Values estimated by a neural network for materials that may not exist (not simulated directly)

Task: estimate the ML-r2SCAN with HSE06 band edges result for W2B in contact with Si(110) (remark: this method failed a lab check).
Answer: electron barrier 0.47 eV

Q: What does ML-r2SCAN give for LaScSi3 in #63?
A: The estimated band gap is 0.00 eV.

Q: What does ML-r2SCAN+rVV10 with HSE06 band edges give for a P dopant on a Si site in Ag2CdSiTe4 in #121 (remark: further charges may be stable)?
A: The transition level above valence band (0/-1) is 0.93 eV.

Q: What does ML-r2SCAN give for VPd6Cu5 in #65?
A: The bulk modulus is 177 GPa.

Q: What does ML-r2SCAN on a learned potential's paths give for B diffusing interstitially in B3Ge in #59 (path: the easiest)?
A: The migration barrier is 0.63 eV.

Q: What does ML-r2SCAN give for the (131) face of HfCoSi3 in #65?
A: The work function is 4.43 eV.

Q: What does ML-r2SCAN give for CrAlRh2 in #139?
A: The bulk modulus is 204 GPa.

Q: What does ML-r2SCAN+rVV10 give for the (101) face of AlCdBTe2S2 in #79?
A: The ionization potential is 5.64 eV.

Task: estimate the ML-r2SCAN result for Hf3TiNbC5 in Cm.
Answer: plasma frequency 4.60 eV

Q: What does ML-r2SCAN give for a neutral B vacancy defect in CuBS2 in #166 (B-rich)?
A: The formation energy is 1.20 eV.

Q: What does ML-r2SCAN give for Y3MnCo8 in #11?
A: The plasma frequency is 2.57 eV.

Q: What does ML-r2SCAN+rVV10 with HSE06 band edges give for a perovskite NdScO3(001)/SnC2N4(111) (Pn-3m) stack (remark: 4f levels left out)?
A: The valence offset (film less substrate) is -0.29 eV.

Q: What does ML-r2SCAN give for MgTa6O16 in #38?
A: The electronic permittivity by r2SCAN is 5.01.

Q: What does ML-r2SCAN+rVV10 give for Sr2SnTe2S2 in #11 (remark: without LO-TO splitting)?
A: The highest zone-center phonon is 355 cm-1.

Q: What does ML-r2SCAN+rVV10 with HSE06 band edges give for monolayer HfSe2 on NiSi2(111) (remark: this method failed a lab check)?
A: The electron barrier is 0.28 eV.

Q: What does an ML model of a dielectric-dependent hybrid + SOC give for K0.5Na0.5TaO3/K0.5Na0.5Ta0.5Sb0.5O3 grown on KNbO3(001) (remark: this method failed a lab check)?
A: The hole barrier from the first layer into the second is 0.34 eV.

Q: What does ML-r2SCAN give for the (11-23) face of Sc4PdPt2Ag in #166?
A: The surface energy is 1.38 J/m2.

Task: estimate the ML-r2SCAN result for amorphous Si0.71Sc0.18Mg0.06Al0.05OxNy (N/(N+O) = 0.23) (remark: a learned potential made the glass).
Answer: formation energy -2.57 eV/atom

Q: What does ML-r2SCAN with HSE06 band edges give for Pd5In3 in contact with AlN(10-10) (remark: this method failed a lab check)?
A: The electron barrier is 3.19 eV.

Q: What does ML-r2SCAN+rVV10 with HSE06 band edges give for monolayer SnO on Al(111) (remark: this method failed a lab check)?
A: The electron barrier is 1.57 eV.

Q: What does ML-r2SCAN, quasi-harmonic to first order give for Ta10NiSb7N2 in #63?
A: The mean linear thermal expansion at 300 K by r2SCAN is 8.3 10⁻⁶/K.

Q: What does ML-HSE06 give for Sr9Sb2Te6 in #164?
A: The estimated band gap is 1.44 eV.

Task: estimate the ML-r2SCAN result for amorphous Si0.83Sc0.17O1.915 (remark: a learned potential made the glass).
Answer: formation energy -3.02 eV/atom

Task: estimate the ML-r2SCAN result for AcBr2F in #160.
Answer: shear modulus 11.4 GPa